# Neural-network predictions for real and hypothetical materials (not first-principles results)

Na2Zn(CO3)2 [P2_1/c, No. 14] was studied in ML-r²SCAN, where its cohesive energy equals 5.01 eV/atom. Within ML-r2SCAN+rVV10 shifted to the HSE06 gap, C6H4CoO2Br [C2/c, No. 15] is found to have a predicted excess of the optical onset over the energy gap of 0.067 eV. Within ML-r²SCAN, Ce2Sb [P6_3/mmc, No. 194] is found to have a magnetisation μ0M of 0.337 T. Within ML-r²SCAN, KCuAlF6 [C2/c, No. 15] (at 300 kelvin) is found to have a % of heat-carrying phonon scattering from 4ph processes of 16.6. Within ML-r2SCAN+rVV10, BiCl2Br [I2_12_12_1, No. 24] is found to have a F_vib(298 K) of -59 meV atom⁻¹. Within ML-r²SCAN, BaBeSn4F22 [Pca2_1, No. 29] (at 300 kelvin) is found to have a heat-carrier mean free path (median) of 5.3 nm. Within ML-r2SCAN+U and HSE06, manganese(II) hydrogen sulfate [P2_1/c, No. 14] is found to have an optical refractive index of 1.529. Within ML-r²SCAN, Zn4CoMoPt3 [Pmmm, No. 47] is found to have a C_abs/V of a small sphere in water (400–700 nm) of 13.6 μm²/μm³. ScSnF7 [P2_1/c, No. 14] was studied in ML-r²SCAN, where its predicted Eg^dir (with SOC) equals 6.11 eV. BiSbBr8 [P2_1/c, No. 14] was studied in ML-rev-vdW-DF2, where its volume equals 35.2 Å³/atom. V5Co3As2W3O25 [P-31c, No. 163] was studied in ML-r2SCAN+U shifted to the HSE06 gap, where its Vd equals 12.6. Within ML-r2SCAN and PBEsol, GdNb3O9 [C2/m] is found to have an electronic part of the polarisability (αel) of 25.1 Å³ per formula unit. Cd3Ge2 [P42/mnm] was studied in ML-r²SCAN, where its interband ε2 at 1.5 eV equals 33.5. Within ML-r2SCAN+rVV10, Sr2PdPt3Sn4 [Pm-3m, No. 221] is found to have an interband ε2 at 1 eV of 36.6. C8Na14Br4O [P-1] was studied in ML-r2SCAN + spin-orbit coupling, where its valence-band spin splitting equals 0.00 meV. Ag2CuAsSe4 [I-42m, No. 121] was studied in ML-r2SCAN+rVV10, where its interband ε2 at 0.75 eV equals 10.8.